Estimated by a model fitted to DFT

cubic SrMg(110)/orthorhombic chromium tetraboride (100) by estimated r²SCAN+rVV10 → work of separation 2.7 J/m2
orthorhombic chrome carbide (001)/orthorhombic FeAl$_{3}$Si$_{2}$(001) by estimated r²SCAN+rVV10 → work of separation 3.8 J/m2
cubic lanthanum dihydride (110)/orthorhombic calcium stannate (100) by estimated r²SCAN+rVV10 (remark: this method failed a lab check: work of separation) → work of separation 2.5 J/m2
tetragonal CoGa$_{3}$(100)/tetragonal barium titanate (100) by estimated r²SCAN+rVV10 (remark: this method failed a lab check: work of separation) → work of separation 1.6 J/m2
cubic HoHg(100)/orthorhombic zinc monoantimonide (100) by estimated r²SCAN+rVV10 (remark: this method failed a lab check: work of separation) → work of separation 2.2 J/m2
film of Al$_{3}$Sc(111) on tin dioxide (100) by estimated r²SCAN+rVV10 (remark: this method failed a lab check: a work of adhesion's change between two substrates) → work of separation 3.7 J/m2
trigonal tantalum hemicarbide (0001)/tetragonal tin(110) by estimated r²SCAN+rVV10 → work of separation 3.3 J/m2
cubic tantalum(110)/tetragonal praseodymium oxychloride (001) by estimated r²SCAN+rVV10 (remark: this method failed a lab check: work of separation) → work of separation 0.7 J/m2
Fm-3m Li2O(111) on Ibam SiS2(100) by estimated r²SCAN+rVV10 → work of separation 0.2 J/m2
Pm-3m PrMg(110) on P4/nmm LaOF(100) by estimated r²SCAN+rVV10 (remark: this method failed a lab check: work of separation) → work of separation 1.3 J/m2
Pnma Cr3C2(100) on R3m MoS2(0001) by estimated r²SCAN+rVV10 (remark: this method failed a lab check: work of separation) → work of separation 1.8 J/m2
tetragonal TaNi$_{2}$(001)/cubic yttrium platinum antimonide (100) by estimated r²SCAN+rVV10 (remark: this method failed a lab check: work of separation) → work of separation 2.7 J/m2
monoclinic Ir$_{4}$Si$_{5}$(100)/cubic SnF$_{3}$(111) by estimated r²SCAN+rVV10 (remark: this method failed a lab check: work of separation) → work of separation 1.2 J/m2
monoclinic molybdenum ditelluride (001)/tetragonal tin(100) by estimated r²SCAN+rVV10 → work of separation 0.5 J/m2
hexagonal tungsten carbide (11$\bar{2}$0)/orthorhombic OsAs$_{2}$(010) by estimated r²SCAN+rVV10 (remark: this method failed a lab check: work of separation) → work of separation 3 J/m2
cubic iridium(111)/tungsten(100) [Pm$\bar{3}$n] by estimated r²SCAN+rVV10 → work of separation 6.3 J/m2